Learned estimates of DFT results for known or invented materials (not simulated directly)

At the ML-DFT-r2SCAN level, Ca3Ga3SbSi2O14 [P321] (remark: without LO-TO splitting) shows a highest phonon wavenumber at q = 0 (without LO–TO splitting) of 980 1/cm.

According to ML-r2SCAN+U, F12Ni5OTi [P-1] (remark: without LO-TO splitting) has a highest phonon wavenumber at q = 0 (without LO–TO splitting) of 684 1/cm.

At the ML-DFT-r2SCAN level, OPV2 [P63/mmc] (remark: without LO-TO splitting) shows a highest phonon wavenumber at q = 0 (without LO–TO splitting) of 527 1/cm.

According to ML-DFT-r2SCAN, MgNi11Y3Zr9 [Pnma] (remark: without LO-TO splitting) has a highest phonon wavenumber at q = 0 (without LO–TO splitting) of 258 1/cm.

At the ML-DFT-r2SCAN level, NaLaO2 [R-3m] (remark: without LO-TO splitting) shows a highest phonon wavenumber at q = 0 (without LO–TO splitting) of 442 1/cm.

At the ML-r2SCANh level, AlAsIO9V [P2/c] (remark: without LO-TO splitting) shows a highest phonon wavenumber at q = 0 (without LO–TO splitting) of 1005 1/cm.

According to ML-r2SCAN+U, As2FeO6 [C2/m] (remark: without LO-TO splitting) has a highest phonon wavenumber at q = 0 (without LO–TO splitting) of 743 1/cm.

At the ML-r2SCAN+rVV10 level, Nd3Se8Tl4Y [I-42m] (remark: without LO-TO splitting) shows a highest phonon wavenumber at q = 0 (without LO–TO splitting) of 182 1/cm.

According to ML-DFT-r2SCAN, GeSn3Sr [I4mm] (remark: without LO-TO splitting) has a highest phonon wavenumber at q = 0 (without LO–TO splitting) of 190 1/cm.

According to ML-DFT-r2SCAN, CrNaSe2 [R3m] (remark: without LO-TO splitting) has a highest phonon wavenumber at q = 0 (without LO–TO splitting) of 271 1/cm.

At the ML-DFT-r2SCAN level, SrCuSbOS2 [P21/m] (remark: without LO-TO splitting) shows a highest phonon wavenumber at q = 0 (without LO–TO splitting) of 637 1/cm.

According to ML-DFT-r2SCAN, orthorhombic BiF3 (remark: without LO-TO splitting) has a highest phonon wavenumber at q = 0 (without LO–TO splitting) of 451 1/cm.